Learned estimates of DFT results

With ML-DFT (r2SCAN), we obtain for KP2IO8 in C2/m an effective mass of holes of 3.19 m0.

With ML-r2SCAN+rVV10, we obtain for Cd (0001)/LiGaO2 (100) (β-NaFeO2 structure) (remark: this method failed a lab check) a work of separation (WoS) of 1.18 J/m2.

Calculations on the (140) surface of CdMoSe4 in Pnma with ML-r2SCAN+rVV10 yield a specific surface energy of 0.28 J/m2.

Calculations on Co2O3F in #64 with ML-hybrid DFT (HSE06) yield an estimated bandgap energy of 0.53 eV.

Calculations on glassy ZrO2-MgO-GeO2 (molar ratio 86:7:7) with ML-r2SCAN+rVV10 (remark: a learned potential made the glass) yield a Young's modulus E of 135 GPa.

Calculations on a (3-1-21)-oriented surface of YBi3O6 in #146 with ML-r2SCAN+D4 yield an IP of 4.70 eV.

Calculations on TlAg(SO4)2 in #12 with ML-r2SCANh yield a static k value of 9.7.

With ML-r2SCAN+rVV10 with HSE06 band edges, we obtain for Fm-3m NaF(100) on I-42m Zr3GeO8(103), fit 2 a valence band offset (NaF relative to Zr3GeO8) of -2.25 eV.

With an ML model of a learned potential, we obtain for glassy SiO2-Y2O3 (molar ratio 93.6:6.4) a density (d) of 2.49 g cm⁻³.

With ML-DFT (r2SCAN), we obtain for the V–Ti antisite pair in Hf7Ti2V2O23 in #15 (charge: 0) an energy cost of swapping two nearby atoms of 1.13 eV.

Calculations on the (110) surface of Cu2MgSiSeS3 in Pmn21 with ML-r2SCAN+rVV10 yield an IP of 5.08 eV.

Calculations on ML h-BN/Ag (110) with ML-r2SCAN+rVV10 yield an unrelaxed separation energy per unit area of 0.39 J/m2.

Calculations on ML Sb2Te3/VTe2 with ML-r2SCAN+rVV10 yield an unrelaxed separation energy per unit area of 0.27 J/m2.

With ML-r2SCAN with HSE06 band edges, we obtain for a Ge_i center in Sr6GeO8 in #225 (at the defect's most favorable μ limit) (remark: further charges may be stable) a formation energy for E_F in the middle of the band gap of -0.55 eV.

Calculations on ML HfSe2/Ru (10-11) with ML-r2SCAN+rVV10 yield an unrelaxed separation energy per unit area of 1.45 J/m2.

Calculations on Na in Pd at 500 K with ML-DFT (r2SCAN) yield an intergranular segregation free energy of -0.26 eV.